ML-r2SCAN + SOC gives Bi2BAlO6 [P21/c] a spin-splitting coefficient αCB of 0.0000 eV Å.